Machine-learning estimates, not calculations

{"compound": "tetragonal FePd(001) deposited on anti-ThCr2Si2-type La2BiO2(103)", "method": "estimated r²SCAN+rVV10", "W_sep [J/m2]": 1.97}
{"compound": "hcp Os(10-11) deposited on cubic CoAl(110)", "method": "estimated r²SCAN+rVV10", "W_sep [J/m2]": 5.13}